# Learned estimates of DFT results (not simulated directly)

Task: estimate the ML-r2SCAN meta-GGA result for Bi(SeO$_{4}$)Cl [C2/m, #12].
Answer: vibrational Helmholtz free energy at 50 K 59.4 meV atom⁻¹

Task: estimate the ML-r2SCAN meta-GGA result for Na$_{3}$La$_{4}$TaAlNi$_{3}$Ir$_{2}$ [I-4m2, #119].
Answer: figure of merit ρλ along the optimal transport axis 23.1 ×10⁻¹⁶ Ω m²

Q: What does ML-r2SCAN shifted to the HSE06 gap give for KLu$_{2}$F$_{7}$ [Cmmm, #65]?
A: The V$_{d}$ is 108.

Q: What does ML-r2SCAN meta-GGA give for SrCa$_{20}$Zn$_{5}$ [P4/mmm, #123]?
A: The R at λ = 550 nm is 72.0 %.